crystal  space group  theory  result
La6SiSb2Se3  C2/m  ML-r2SCAN+rVV10  interband ε2 (5 eV) 8.07
rubidium gadolinium niobium oxide Rb3GdNb2O8  P-3m1  ML-r²SCAN  distance to the next valence band of its spin 0.002 eV